Values estimated by a neural network for possibly hypothetical materials (not calculations).

When Al(100) deposited on Ni3P(110) is calculated with ML-r2SCAN+rVV10, the contact potential across the interface is -0.53 eV.